Machine-learning estimates, not calculations

compound; functional; remark; work of separation [J/m²]
MgWO₄ (1̄11) (wolframite structure) with an Au (111) overlayer; surrogate r2SCAN+rVV10; this method failed a lab check: a work of adhesion's change between two substrates; 0.5
P63/mcm Zr5Ge3(0001) on P4/mmm TiAl(110); surrogate r2SCAN+rVV10; -; 2.87
Ta₂C (101̄0) (P3̄m1) with a Th (100) (Fm3̄m) overlayer; surrogate r2SCAN+rVV10; -; 4.08
CaZrO₃ (100) (Pnma) with a Fe (110) (Im3̄m) overlayer; surrogate r2SCAN+rVV10; this method failed a lab check: work of separation; 1.81
Li₃P (101̄0) (P6₃/mmc) with a Mg (0001) (P6₃/mmc) overlayer; surrogate r2SCAN+rVV10; this method failed a lab check: work of separation; 0.49
ScAlO₃ (001) (Pnma) with a HfB₂ (112̄0) (P6/mmm) overlayer; surrogate r2SCAN+rVV10; this method failed a lab check: work of separation; 2.91
Sc(0001) on Ti-ended TiB2(0001) (aluminium diboride structure); surrogate r2SCAN+rVV10; this method has passed no lab check, and failed one on pairs that react; 3.45
Re-terminated ReB₂ (0001) (rhenium diboride structure) with a La (001) overlayer; surrogate r2SCAN+rVV10; this method has passed no lab check, and failed one on pairs that react; 2.94